Rough figures, taken from calculations and perturbed at random

approximate HSE predicts that a complex of Y substituting for La and N substituting for O (Y_La–N_O) in hexagonal La2O3 has a complex binding energy (positive if bound) for neutral defects of 0.24 eV.
approximate HSE predicts that a vacancy of Hf next to interstitial H in HfZrO4 in Pc (an ordered alloy) (remark: v_Hf can rearrange into a lower defect) has a complex binding energy (positive if bound) for Vac_Hf⁻⁴ + H_i⁺¹ ⇌ (Vac_Hf-H_i)⁻³ of 2.4 eV.
approximate r²SCAN gives diffusion of O-site S via O vacancies in wurtzite ZnO (doubly positive) an E_mig within the (0 0 1) plane of 1.25 eV.
approximate HSE gives a complex of an In vacancy defect and Si substituting for Ga (Vac_In–Si_Ga) in CuAu-I ordered InGaAs2 in P-4m2, No. 115 (an ordered alloy) (remark: Si_Ga–v_In(-1) can rearrange into a lower defect; Si_Ga–v_In(-2) can rearrange into a lower defect; Si_Ga–v_In can rearrange into a lower defect) a (-1/-2) CTL above the VBM of 0.21 eV.
approximate HSE gives a complex of interstitial Li and C at a substitutional site (Li_i–C_Ge) in Ge-I a complex binding energy (positive if bound) for neutral defects of -0.1 eV.
approximate r²SCAN predicts that Ar migration by the interstitial mechanism in Si2N2O in Cmc21 (orthorhombic, charge 0) has a migration energy barrier along the [0 0 1] direction of 1.14 eV.
approximate HSE gives a complex of interstitial C and Mg substituting for Si (C_i–Mg_Si) in 4H-SiC (remark: Mg_Si–C_i can rearrange into a lower defect) a complex binding energy (positive if bound) for Mg_Si⁻¹ + C_i⁺¹ ⇌ (Mg_Si-C_i)⁰ of 2.47 eV.
approximate HSE predicts that a complex of C substituting for Ga and B substituting for Ga (C_Ga–B_Ga) in wurtzite GaN in P63mc, No. 186 has a (+2/+1) CTL above the VBM of 0.47 eV.
approximate r²SCAN predicts that Zn interstitial migration in tetragonal SnO (net charge 0) has an E_mig within the (0 0 1) plane of 0.54 eV.
approximate HSE predicts that a complex of Sn substituting for Hf and Nb substituting for Hf (Sn_Hf–Nb_Hf) in monoclinic HfO2 in P21/c, No. 14 has a complex binding energy (positive if bound) for Nb_Hf⁰ + Sn_Hf⁻² ⇌ (Nb_Hf-Sn_Hf)⁻² of 0.22 eV.
approximate HSE gives As interstitial migration in diamond-cubic Si (singly positive) (remark: In r2SCAN a form with the displaced host atom further from the guest, or the host further rearranged, lies up to 0.1 eV below the lowest compact form) a 3D migration energy barrier Em of 0.21 eV.
approximate HSE gives a complex of P substituting for Te and Al substituting for Zn (P_Te–Al_Zn) in cubic ZnTe in F-43m, No. 216 a complex binding energy (positive if bound) for Al_Zn⁺¹ + P_Te⁻¹ ⇌ (Al_Zn-P_Te)⁰ of 0.57 eV.